# Neural-network predictions for real and hypothetical materials (not calculations)

- junction between InxGa1−xAs (x = 0.5625) and In0.0625Al0.9375As0.5625Sb0.4375, (001) orientation, at the in-plane lattice constant of AlAs0.25Sb0.75: ML-HSE06 with spin–orbit coupling (remark: this method failed a lab check) valence-band edge of In0.5625Ga0.4375As above that of In0.0625Al0.9375As0.5625Sb0.4375 0.11 eV
- junction between GaAs1−xPx (x = 0.375) and GaAs, (001) orientation, at the in-plane lattice constant of GaAs0.6875P0.3125: ML-HSE06 with spin–orbit coupling (remark: this method failed a lab check) valence-band edge of GaAs0.625P0.375 above that of GaAs -0.21 eV
- junction between InxGa1−xAs (x = 0.3125) and AlxGa1−xAs (x = 0.25), (001) orientation, at the in-plane lattice constant of In0.1875Ga0.8125P: ML-HSE06 with spin–orbit coupling (remark: this method failed a lab check) valence-band edge of In0.3125Ga0.6875As above that of Al0.25Ga0.75As 0.29 eV
- junction between In0.5Ga0.5As0.9375Sb0.0625 and In0.4375Al0.5625As0.375P0.625, (110) orientation, at the in-plane lattice constant of Ge: ML-HSE06 with spin–orbit coupling (remark: this method failed a lab check) valence-band edge of In0.5Ga0.5As0.9375Sb0.0625 above that of In0.4375Al0.5625As0.375P0.625 0.85 eV
- junction between InxAl1−xAs (x = 0.5625) and InxAl1−xP (x = 0.9375), (001) orientation, at the in-plane lattice constant of InP: ML-HSE06 with spin–orbit coupling (remark: this method failed a lab check) valence-band edge of In0.5625Al0.4375As above that of In0.9375Al0.0625P 0.24 eV
- junction between Hg0.6875Cd0.0625Mg0.25S0.6875Te0.3125 and ZnSe, (110) orientation, at the in-plane lattice constant of ZnTe: ML-HSE06 with spin–orbit coupling (remark: this method failed a lab check) valence-band edge of Hg0.6875Cd0.0625Mg0.25S0.6875Te0.3125 above that of ZnSe 0.12 eV
- junction between InxGa1−xAs (x = 0.875) and CdS0.625Se0.3125Te0.0625, (001) orientation, at the in-plane lattice constant of In0.625Al0.375As: ML-HSE06 with spin–orbit coupling (remark: this method failed a lab check) valence-band edge of In0.875Ga0.125As above that of CdS0.625Se0.3125Te0.0625 0.95 eV
- junction between In0.4375Ga0.5625As0.5P0.5 and AlAs1−xPx (x = 0.5625), (001) orientation, at the in-plane lattice constant of AlAs0.875P0.125: ML-HSE06 with spin–orbit coupling (remark: this method failed a lab check) valence-band edge of In0.4375Ga0.5625As0.5P0.5 above that of AlAs0.4375P0.5625 0.63 eV
- junction between InxAl1−xSb (x = 0.4375) and In0.75Al0.25As0.875Sb0.125, (110) orientation, at the in-plane lattice constant of InP: ML-HSE06 with spin–orbit coupling (remark: this method failed a lab check) valence-band edge of In0.4375Al0.5625Sb above that of In0.75Al0.25As0.875Sb0.125 0.67 eV
- junction between InxGa1−xP (x = 0.6875) and InxGa1−xAs (x = 0.125), (001) orientation, at the in-plane lattice constant of GaAs: ML-HSE06 with spin–orbit coupling (remark: this method failed a lab check) valence-band edge of In0.6875Ga0.3125P above that of In0.125Ga0.875As -0.45 eV
- AlAs0.3125P0.6875/Si0.0625Ge0.9375 on Si0.25Ge0.75(001): ML-HSE06 with spin–orbit coupling (remark: this method failed a lab check) valence-band edge of AlAs0.3125P0.6875 above that of Si0.0625Ge0.9375 -1.42 eV
- junction between Ge1−xSnx (x = 0.09375) and Si1−xGex (x = 0.25), (001) orientation, at the in-plane lattice constant of Si0.75Ge0.25: ML-HSE06 with spin–orbit coupling (remark: this method failed a lab check) valence-band edge of Ge0.90625Sn0.09375 above that of Si0.75Ge0.25 0.99 eV
- junction between InxGa1−xP (x = 0.25) and MgS0.8125Se0.125Te0.0625, (001) orientation, at the in-plane lattice constant of GaAs: ML-HSE06 with spin–orbit coupling (remark: this method failed a lab check) valence-band edge of In0.25Ga0.75P above that of MgS0.8125Se0.125Te0.0625 1.27 eV
- junction between AlP and InxAl1−xAs (x = 0.625), (001) orientation, at the in-plane lattice constant of InAs0.625P0.375: ML-HSE06 with spin–orbit coupling (remark: this method failed a lab check) valence-band edge of AlP above that of In0.625Al0.375As -0.30 eV
- junction between InxAl1−xN (x = 0.0625) and AlxGa1−xN (x = 0.5), (10−10) orientation, at the in-plane lattice constant of Al0.4375Ga0.5625N: ML-HSE06 with spin–orbit coupling (remark: this method failed a lab check) valence-band edge of In0.0625Al0.9375N above that of Al0.5Ga0.5N -0.28 eV
- In0.625Al0.375As/Al0.8125Ga0.1875As0.5P0.5 on InP(001): ML-HSE06 with spin–orbit coupling (remark: this method failed a lab check) valence-band edge of In0.625Al0.375As above that of Al0.8125Ga0.1875As0.5P0.5 0.22 eV